This document contains no calculations or measurements, only machine-learned estimates of what each named method would give. Some random noise has been added.

Property: pairing energy (positive if bound) for neutral defects; system: a complex of a lithium-for-germanium substitution and a gold-for-germanium substitution in zinc-blende Si$_{0.5}$Ge$_{0.5}$ (F-43m, #216, alloy with ordered site occupancy); ML-HSE06 hybrid DFT value: 0.65 eV.
The segregation energy (final minus initial energy as the dopant leaves the semiconductor interior for the best interface site) obtained with ML-r2SCAN meta-GGA for a substitutional antimony atom located at the Si(111)/Sb boundary (remark: an idealized interface) is -0.95 eV.
For interstitial vanadium at the interface that Si(001) forms with VIr (remark: an idealized interface), ML-r2SCAN meta-GGA gives the segregation energy as -2.3 eV.
The ML-r2SCAN meta-GGA result for the interfacial segregation energy of the gallium-on-Si substitution where Fe3Si meets Si(111) (remark: an idealized interface) is -0.8 eV.
In ML-HSE06 hybrid DFT, the pair binding energy associated with WS2 monolayer containing substitutional bismuth on the S site and the nickel-on-W substitution as nearest neighbours (remark: all defects neutral) is 1.14 eV.
Next is the Ni-Ru pair (Ni_Zr–Ru_i) in zircon (ZrSiO4), where ML-HSE06 hybrid DFT puts the pair binding energy (positive means attraction) for neutral pair from neutral constituents at 6.6 eV.
In the ML-r2SCAN meta-GGA description of RuO2(101) coated with Pd(001), with boron at 2/3 monolayer coverage at the boundary (remark: not checked against measurements), the impurity-modified work of separation is about 2.33 J m-2.
With ML-HSE06 hybrid DFT, the complex binding energy (positive if bound) for neutral pair from neutral constituents for vanadium on Al's site next to interstitial Ag in wurtzite AlN (P63mc) is 0.9 eV.
If ML-r2SCAN+rVV10 is used for Au(001) on Ru-terminated RuSi(111) with 8.5e14 atoms/cm² of fluorine trapped beneath the film (remark: this method has passed no lab check, and failed one on pairs that react), the resulting relaxed work of separation is 0.4 J m-2.
The segregation energy per atom (most stable interface position minus a position inside the semiconductor) that ML-r2SCAN meta-GGA assigns to phosphorus at a site normally held by Si in the interfacial region of TiOs/Si(111) (remark: an idealized interface) is -0.9 eV.
According to ML-r2SCAN meta-GGA, the interfacial segregation energy (energy at the preferred interface site, taking the semiconductor interior as zero) for beryllium on the Si sublattice at the interface that Si(001) forms with a-Sc0.9Hf0.1O1.55 (remark: an idealized interface; a learned potential made the glass) equals about -1.1 eV.
ML-HSE06 hybrid DFT predicts the E_bind (neutral pair from neutral constituents, positive if bound) for interstitial W complexed with Cl substituting for N in c-BN to be about 1.12 eV.
Checked the ML-r2SCAN meta-GGA work of separation after relaxation for CuZn(110) in contact with baddeleyite-type HfO2(111) across an interface containing 2.1e14 oxygen atoms per square centimetre (remark: not checked against measurements) and got about 1.1 J m-2.
Here the pairing energy (> 0 is attractive) for neutral pair from neutral constituents for a defect pair of germanium-site aluminum and the zirconium interstitial in zinc blende Si0.5Ge0.5 (an ordered alloy) is given by ML-HSE06 hybrid DFT as 1.77 eV.
Turning to a complex of a C atom occupying a Zn lattice site and a vanadium atom occupying a Zn lattice site in B4 ZnO, the ML-HSE06 hybrid DFT binding energy for neutral defects (energy cost of separating the pair) amounts to 0.7 eV.
ML-r2SCAN meta-GGA | the Cu(111)/Ti2N(111) boundary decorated with a sheet density of 6.2e14 fluorine atoms per cm² (remark: not checked against measurements) | relaxed separation energy per unit area | 0.20 J m-2
With ML-HSE06 hybrid DFT, the pair binding energy (positive means attraction) for neutral pair from neutral constituents for the Na-Mn pair (Na_La–Mn_i) in rhombohedral LaAlO3 (R-3c) is 5.6 eV.
The ML-HSE06 hybrid DFT number for the E<sub>bind</sub> (positive means attraction) for neutral defects of B on Ge's site next to Se on Ge's site in diamond-cubic Ge (Fd-3m) is 0.9 eV.
